Estimates for ideal, clean interfaces

We ran ML-estimated r²SCAN+rVV10 on Pm-3n V3Si(100) on Fm-3m NaH(100) (remark: this method failed a lab check: work of separation) and found that its interface separation energy is 1.24 J/m^2.

We ran ML-estimated r²SCAN+rVV10 on the TaB(010)/RbAgO(110) interface (remark: this method failed a lab check: work of separation) and found that its interface separation energy is 2.42 J/m^2.

We ran ML-estimated r²SCAN+rVV10 on the Si2N2O(010)–Ru(0001) interface (remark: this method failed its lab check) and found that its work of interfacial separation per unit area is 2.55 J/m^2.

When the Ru(0001)/RbHoS2(0001) interface is calculated with ML-estimated r²SCAN+rVV10 (remark: this method failed a lab check: work of separation), the interface separation energy is 0.38 J/m^2.

When the TiAl(110)/Te2SO7(010) interface is calculated with ML-estimated r²SCAN+rVV10 (remark: this method failed a lab check: work of separation), the interface separation energy is 0.84 J/m^2.

When the Nb2O5(100)/CaMgC2O6(10-11) interface is calculated with ML-estimated r²SCAN+rVV10, the interface separation energy is 0.89 J/m^2.

We ran ML-estimated r²SCAN+rVV10 on P4/mbm Ta3B2(111) on Fm-3m HfN(100) and found that its interface separation energy is 2.9 J/m^2.

We ran ML-estimated r²SCAN+rVV10 on the TeO2(100)/Cs2P3(100) interface and found that its interface separation energy is 0.52 J/m^2.

We ran ML-estimated r²SCAN+rVV10 on the NaBr(110)/Ca2Ta2O7(110) interface and found that its interface separation energy is 0.39 J/m^2.

When the TaRu(110)/TaSb2(10-1) interface is calculated with ML-estimated r²SCAN+rVV10, the interface separation energy is 2.49 J/m^2.

We ran ML-estimated r²SCAN+rVV10 on the Fe(110)/Ru5Si3(100) interface and found that its interface separation energy is 4.55 J/m^2.

When the CuGaTe2(110)/IrAs3(110) interface is calculated with ML-estimated r²SCAN+rVV10, the interface separation energy is 1.37 J/m^2.